Ag1 F12 Na1 Rb4 Tl2 (Pnma) was studied in ML-DD-r²SCANH, where its estimated band gap equals 4.84 eV. Within ML-r²SCAN, Nb1 Os1 Sb1 (210) (Pnma) is found to have a surface energy of 1.23 J/m2. Within ML-r²SCAN, As1 Ca6 F1 Ga2 (Fm-3m) is found to have an estimated band gap of 0.00 eV. Ag2 Ge1 Mn1 S4 (010) (Pmn21) (from the bulk band edges) was studied in ML-r²SCAN, where its ionization energy equals 5.64 eV. La on Ag's site in AgGaGeS4 (I-4) was studied in ML-HSE (remark: further charges may be stable), where its transition level above valence band (0/-1) equals 2.60 eV. Within ML-r²SCAN, a-ZrO2-Bi2O3-HfO2 (17 mol% Bi2O3 and 12.9 mol% HfO2, balance ZrO2) (remark: a learned potential made the glass) is found to have a static dielectric constant of 24.8. Within ML-r²SCAN+rVV10, Fm-3m NiSi2(111) on Pnma SrZrO3(101), fit 2 (remark: this method failed a lab check) is found to have a work of separation of 1.44 J/m². Within ML-r²SCAN+U+rVV10, Ag1 Cl6 Mn1 Na1 (C2) is found to have a hole mass of 5.2 m_e. A N dopant on an O site (NO) in Lu1 O4 Y1 (Cm) was studied in ML-HSE (remark: further charges may be stable), where its transition level above valence band (0/-1) equals 2.67 eV. Within ML-r²SCAN, Fe1 O3 Pb1 (110) (Pm-3m) is found to have a work function of 5.61 eV. Ca1 Ga2 In2 (301) (I4/mmm) was studied in ML-r²SCAN, where its surface energy equals 0.55 J/m2. Within ML-r²SCAN, MnV3Cu6SnRh4 (I4/mmm) is found to have a shear modulus of 65 GPa. SiC2N4(100) on top of ZnPtF6(01-12), lattice match 2 was studied in ML-r²SCAN+rVV10 with HSE06 band edges, where its valence offset (film less substrate) equals 1.54 eV. Within ML-r²SCAN+rVV10 with HSE06 band edges, P63/mmc LaSeF(0001) on P21 Te2O5(001) is found to have a valence offset (film less substrate) of 2.33 eV. CsLi3TiSe4 (P2) was studied in ML-r²SCAN, where its formation energy equals -1.42 eV/atom. Within ML-GGA-PBEsol, MnFe4Pd7PtRh7 (I4/mmm) is found to have a phonon-limited resistivity at 300 K of 14.6 μΩ cm. Within ML-r²SCAN+rVV10, Be1 F3 Li1 (C2/m) is found to have a hole mass of 8.8 m_e. Within ML-r²SCAN with HSE06 band edges, a Sb vacancy (VSb) in Be1 Hg2 Sb6 (Pna21) (remark: further charges may be stable) is found to have a transition level above valence band (+1/0) of 0.19 eV. Within ML-r²SCAN+rVV10, a film of Re(0001) on TaSi2(0001) (C40 structure) (remark: this method failed a lab check) is found to have a work of separation of 5.30 J/m². Within ML-r²SCAN, Fr4Cs2O3 (Imm2) is found to have a bulk modulus of 14.9 GPa. Within ML-r²SCAN+rVV10, F13 Ge1 P1 Tl4 (Pa-3) is found to have a hole mass of 4.5 m_e. In2 Se6 Zn3 (R3) was studied in ML-G0W0 with spin-orbit coupling, where its estimated band gap equals 2.06 eV. crystalline HfWN2 on amorphous HfO2 was studied in ML-r²SCAN (remark: a learned potential made the glass), where its unrelaxed work of separation equals 1.46 J/m². Within ML-r²SCAN+rVV10, Cd2 Cu1 Ga1 Te12 Zn8 (P-43m) is found to have a mean linear thermal expansion at 300 K of 8.1 ppm/K. Within ML-r²SCAN, Sc2HfIr2 (P-3m1) is found to have a shear modulus of 52 GPa. A P dopant on an As site (PAs) in As2 O5 Zr1 (C2/c) was studied in an ML model of the study of a defect (r²SCAN, against HSE06's band edges) (remark: further charges may be stable), where its defect's formation energy in mid-gap, under the growth that favours it equals 1.06 eV. Within ML-r²SCAN+rVV10 with HSE06 band edges, Mg on the Hg site (MgHg) in Hg2 Mg1 Se3 (Cmc21) (growth conditions most conducive to defect formation) (remark: further charges may be stable) is found to have a formation energy with Fermi level in mid gap of -0.05 eV. SrCaSn(100) on top of NiTiO3(10-11) was studied in ML-r²SCAN+rVV10 with HSE06 band edges, where its valence offset (film less substrate) equals 3.23 eV. A single calcium impurity atom in Ta (P6/mmm) was studied in ML-r²SCAN, where its heat of solution from its element equals 2.74 eV. a Nb3Ga contact to ZnO(0001) was studied in ML-r²SCAN, where its interface energy equals -1.49 J/m². A single Cr ↔ Y site swap in Cr1 Fe1 Si2 Y1 (I-4m2) (charge: 0) was studied in ML-r²SCAN, where its energy to exchange two nearby atoms equals 3.31 eV. Al0.75Ga0.25As0.3125P0.6875/In0.1875Al0.375Ga0.4375P on GaAs(110) was studied in ML-HSE06 + spin-orbit coupling (remark: this method failed a lab check), where its hole barrier from the first layer into the second equals -0.03 eV.